Machine-learning estimates (not first-principles results)

Formula & Symmetry & Case & Theory & Remark & Result \\
\hline
amorphous Ge17Si10Se73 & - & - & ML-r2SCAN+D3 & a learned potential made the glass & E_form -0.20 eV atom⁻¹ \\
triclinic yttrium silver scandium telluride (YAg3Sc2Te6) & P-1 & Sc_Ag & ML-HSE06 & further charges may be stable & trap level E_t − E_v (0/-1) 1.25 eV \\
MgCoO2 & Pmc21 & (110) surface & ML-r2SCAN & - & ionisation energy 3.97 eV \\
orthorhombic dicalcium stannate & Pbam & Li_Ca & ML-DD-RSH-CAM & further charges may be stable & trap level E_t − E_v (0/-1) 2.15 eV \\
interface of β-Al1.5In0.25Ga0.25O3 with β-AlxIn1−xGaO3 (x = 0.75) on β-AlGaO3(001) & - & - & an ML model of a dielectric-dependent hybrid + SOC & this method failed a lab check & ΔE_v (β-Al1.5In0.25Ga0.25O3 relative to β-Al0.75In0.25GaO3) -0.27 eV \\
K2S2 & P-62m & - & ML-r2SCAN+rVV10 & - & m_h* 2.40 m_0 \\
Hf3MoN6 & R3 & neutral Mo vacancy, Mo-rich & ML-r2SCAN & - & defect formation enthalpy ΔH_f 7.76 eV \\
Co alloyed with P (T = 650 K) & - & - & ML-r2SCAN & - & free energy of grain boundary segregation -0.86 eV \\
amorphous SiO2/HfO2 with a mixed-oxide dipole layer (50% In, 50% W, 3.6×10¹⁴ cations/cm²) & - & - & ML-r2SCAN & a learned potential made the glass; this method failed a lab check; the HfO2 is largely crystalline & V_th shift -0.205 V \\
amorphous Cr92Ti8 oxide & - & - & ML-r2SCAN+rVV10 & a learned potential made the glass & mass density 3.97 g/cm³ \\
rhombohedral strontium calcium phosphide (Sr3Ca2P3) & R3 & V_P & ML-DD-RSH-CAM & further charges may be stable & trap level E_t − E_v (+1/0) 1.11 eV \\
rhombohedral ZnGaAsS & R3m & B_S & ML-HSE06 & further charges may be stable & trap level E_t − E_v (0/-1) 0.06 eV \\
monoclinic calcium platinum tin oxide (Ca2PtSnO6) & P21/c & substitutional vanadium impurity at the Sn site & ML-HSE06 & further charges may be stable & trap level E_t − E_v (0/-1) 1.78 eV \\
Na2Cu2US4 & C2/m & - & ML-r2SCAN & - & CBM effective mass 6.8 m_0 \\
interface of In0.625Al0.1875Ga0.1875As with InAs1−xPx (x = 0.4375) on InP(001) & - & - & ML-HSE06 + SOC & this method failed a lab check & ΔE_c (InAs0.5625P0.4375 relative to In0.625Al0.1875Ga0.1875As) -0.10 eV \\
BaZn3F9 & P6/mmm & - & ML-HSE06 & - & estimated E_gap 0.00 eV \\
Co alloyed with Pd (T = 700 K) & - & - & ML-r2SCAN & - & free energy of grain boundary segregation -0.31 eV \\
amorphous Co88Nb7Ca5 oxide & - & - & ML-r2SCAN+rVV10 & a learned potential made the glass & E_form -1.79 eV atom⁻¹ \\
TiN(001) on Sc2O3(110) (bixbyite structure) & - & - & ML-r2SCAN+rVV10 & this method failed a lab check & work of separation 1.30 J m⁻² \\
monoclinic Bi2InO4H & C2/m & - & an ML model of a calculation of effective masses (r2SCAN on HSE06's structure, without spin-orbit coupling) & - & direction-averaged hole mass 1.50 m_0 \\
amorphous Co57Fe14P29 & - & - & ML-r2SCAN & a learned potential made the glass & mass density 7.57 g/cm³ \\
cubic thulium aluminum nitride (Tm3AlN) & Pm-3m & - & ML-r2SCAN & 4f levels left out & estimated E_gap 0.00 eV \\
interface of SrxPb1−xTiO3 (x = 0.5) with PbTiO3 on Ba0.5Pb0.5TiO3(001) & - & - & an ML model of a dielectric-dependent hybrid + SOC & this method failed a lab check & ΔE_c (PbTiO3 relative to Sr0.5Pb0.5TiO3) -0.08 eV \\
interface of β-(InxGa1−x)2O3 (x = 0.25) with β-Al1.25In0.25Ga0.5O3 on β-Al1.5Ga0.5O3(−201) & - & - & an ML model of a dielectric-dependent hybrid + SOC & this method failed a lab check & ΔE_c (β-Al1.25In0.25Ga0.5O3 relative to β-In0.5Ga1.5O3) 1.05 eV \\